{"compound": "nickel palladium boride (Ni₃PdB₂)", "space_group": "Pm", "method": "ML-r2SCAN", "solar absorptivity of the opaque material [%]": 43.8}